Surrogate-model predictions

## film of face-centered cubic Rh(100) on tetragonal LaCuOS(101)
estimated r2SCAN+rVV10 results
remark: this method failed a lab check: work of separation
interfacial work of separation: 2.1 J m-2

## Pm-3m SrHg(110) on R-3m Bi(01-12)
estimated r2SCAN+rVV10 results
interfacial work of separation: 1.2 J m-2

## R-3m PtCoO2(0001) on R-3c Zr3O(10-11)
estimated r2SCAN+rVV10 results
interfacial work of separation: 6.2 J m-2

## film of orthorhombic SrSn(001) on orthorhombic BaAg2(121)
estimated r2SCAN+rVV10 results
interfacial work of separation: 1.3 J m-2

## Pd(111) on a Ti-terminated CaTiO3(010) (orthorhombic perovskite type) substrate
estimated r2SCAN+rVV10 results
remark: this method failed a lab check: a work of adhesion's change between two substrates
interfacial work of separation: 1.3 J m-2

## Fm-3m NaI(100) on 6H SiC(0001)B
estimated r2SCAN+rVV10 results
interfacial work of separation: 0.7 J m-2

## P4132 Mo3Al2C(110) on P6222 NbSi2(10-10)
estimated r2SCAN+rVV10 results
interfacial work of separation: 3.9 J m-2

## film of cubic TlBr(110) on pyrochlore-type La2Zr2O7(110)
estimated r2SCAN+rVV10 results
interfacial work of separation: 0.6 J m-2

## Pnma ZrGe(110) on Pm-3m K3OI(100)
estimated r2SCAN+rVV10 results
remark: this method failed a lab check: work of separation
interfacial work of separation: 1.7 J m-2

## film of rutile-type IrO2(100) on hexagonal LaGa2(0001)
estimated r2SCAN+rVV10 results
interfacial work of separation: 4.9 J m-2

## Pm-3m NdCd(110) on R-3c LaAlO3(11-20)
estimated r2SCAN+rVV10 results
remark: this method failed a lab check: work of separation
interfacial work of separation: 1.8 J m-2

## I4/mmm Sm2O2Te(103) on R-3m RbNdO2(10-14)
estimated r2SCAN+rVV10 results
interfacial work of separation: 0.8 J m-2